Estimated by a model fitted to DFT

CuAl2(110)/TiRe(100) junction by ML-estimated r²SCAN+rVV10 → work of separation 5.1 J/m²
Al(001) on MoC(10−10) (tungsten carbide structure) by ML-estimated r²SCAN+rVV10 (remark: this method has passed no lab check, and failed one on pairs that react) → work of separation 3.6 J/m²
Fm-3m SrSe(100) on R-3m NaScO2(10-14) by ML-estimated r²SCAN+rVV10 → work of separation 0.5 J/m²
Zr5Te4(100)/Ru(10-11) junction by ML-estimated r²SCAN+rVV10 → work of separation 2.7 J/m²